Machine-learning estimates, not calculations

Crystal; Symmetry; System; Method; Remark; Result
zincblende SiGe; F4̄3m, no. 216; complex of sodium on the silicon site and fluorine on the germanium site (Na_{Si}–F_{Ge}), ordered alloy; ML-DFT-HSE06; shallow levels aren't counted; transition level above valence band (0/-1) 0.96 eV
h-boron nitride; -; complex of a native nitrogen interstitial and nickel on the boron site (Nᵢ–Ni_{B}); surrogate DFT-HSE06; shallow levels aren't counted; transition level above valence band (+1/0) 1.05 eV
rutile germanium dioxide; -; complex of iodine on the oxygen site and arsenic on the germanium site (I_{O}–As_{Ge}); ML-DFT-HSE06; shallow levels aren't counted; transition level above valence band (+3/+2) 0.01 eV
rutile (titanium dioxide); -; complex of magnesium on the titanium site and beryllium on the titanium site (Mg_{Ti}–Be_{Ti}); estimated DFT-HSE06; shallow levels aren't counted; transition level above valence band (0/-2) 0.63 eV
monoclinic HfO2; P21/c; B on Hf's site next to I on O's site; ML-predicted DFT-HSE06; shallow levels aren't counted; transition level above valence band (+4/+2) 1.1 eV
alpha-calcium fluoride; -; complex of a calcium-site vacancy and tungsten on the calcium site (V_{Ca}–W_{Ca}); estimated DFT-HSE06; shallow levels aren't counted; transition level above valence band (-2/-3) 8.82 eV
c-indium oxide; -; complex of hydrogen at an interstitial site and niobium on the indium site (Hᵢ–Nb_{In}); ML-estimated DFT-HSE06; shallow levels aren't counted; transition level above valence band (+3/+1) 2.57 eV
monoclinic zirconia; P2₁/c, no. 14; complex of potassium at an interstitial site and copper at an interstitial site (Kᵢ–Cuᵢ); surrogate DFT-HSE06; shallow levels aren't counted; transition level above valence band (+3/+2) 2.12 eV
wurtzite GaN; P63mc; Ag on Ga's site next to C on N's site; surrogate DFT-HSE06; shallow levels aren't counted; transition level above valence band (-2/-3) 3.06 eV
HfZrO₄ (HZO); Pc, no. 7; complex of gallium on the hafnium site and barium on the hafnium site (Ga_{Hf}–Ba_{Hf}), ordered alloy; ML-DFT-HSE06; shallow levels aren't counted; transition level above valence band (+1/0) 0.62 eV
α-alumina; -; complex of molybdenum on the aluminum site and gallium on the oxygen site (Mo_{Al}–Ga_{O}); ML-predicted DFT-HSE06; shallow levels aren't counted; transition level above valence band (+4/+3) 2.05 eV
ZnO (zinc oxide); -; complex of copper at an interstitial site and nitrogen on the oxygen site (Cuᵢ–N_{O}); ML-DFT-HSE06; shallow levels aren't counted; transition level above valence band (+2/+1) 0.38 eV